NaSnAu<sub>8</sub>Al<sub>2</sub> (102) (space group P4/nmm) was studied in ML-r2SCAN, where its surface energy equals 0.72 J/m2.
Within ML-r2SCAN+rVV10, La<sub>2</sub>PbTe<sub>3</sub> (111) (space group P-4m2) is found to have a surface energy of 0.59 J/m2.
CoNi<sub>4</sub> (120) (space group I4/m) was studied in ML-r2SCAN, where its surface energy equals 2.57 J/m2.
The (120) surface of BaVSe4 (space group Pna21) was studied in ML-r2SCAN+rVV10, where its surface energy equals 0.41 J/m2.